* monoclinic Ca1 K1 La5 O9 (No. 14): ML-r²SCAN vib. free energy (100 K) 43 meV atom⁻¹
* Ta7Ti2Bi7W8O48 (P-1): ML-r2SCAN+U vib. free energy (100 K) 61 meV atom⁻¹